# Properties predicted by machine learning for materials that may not exist (not calculations)

With ML-HSE06, we obtain for Ca₄Ni₃Ge₈Os₂Ru₃ (P4/mmm, no. 123) a predicted band gap of 0.0 eV.
Calculations on Rb₂TeO₄ (rubidium tellurate) (P2₁/c, no. 14) with ML-DD-RSH-CAM with spin-orbit coupling yield a predicted band gap of 7.0 eV.
Calculations on Y₃FeO₇ (C222₁, no. 20) with ML-HSE06 yield a predicted band gap of 1.5 eV.
Calculations on Pb₃(VO₄)F₃ (R3, no. 146) with ML-HSE06 yield a predicted band gap of 4.2 eV.
Calculations on Ba3AmSe2I3Cl3 (P3m1) with ML-HSE06 yield a predicted band gap of 0.8 eV.
With ML-HSE06, we obtain for Ra₈ZrTi₇O₂₄ (I4mm, no. 107) a predicted band gap of 3.5 eV.
Calculations on Ca₃Cd₃Br₂N₃F (P1̄, no. 2) with ML-HSE06 yield a predicted band gap of 2.3 eV.
With ML-HSE06+D3, we obtain for SnCl₂ (stannous chloride) (P3̄m1, no. 164) a predicted band gap of 2.9 eV.
Calculations on Ca₃ZnO₄ (Pmn2₁, no. 31) with ML-GW (G0W0 from r2SCAN) yield a predicted band gap of 4.7 eV.
Calculations on BaBrCuSiTe₄ (I4̄, no. 82) with ML-HSE06 yield a predicted band gap of 1.2 eV.
Calculations on CuV2O3 (C2/m) with ML-HSE06 yield a predicted band gap of 0.9 eV.
With ML-G0W0 with spin-orbit coupling, we obtain for TbTiVN4 (P21/c) (remark: 4f levels left out) a predicted band gap of 2.1 eV.